trigonal Zr6O (#163), V_O (q = 0), at the O-rich extreme
functional: ML-r²SCAN
formation energy: 6.1 eV

rhombohedral LuSc3O6 (#166), C_O
functional: ML-HSE
remark: further charges may be stable
transition level above valence band (0/-1): 2.8 eV

trigonal CaNi2F6 (#162)
functional: ML-r²SCAN+U
bulk modulus: 89 GPa

triclinic La2FeTe4 (#2)
functional: ML-r²SCAN
electronic permittivity by r2SCAN: 11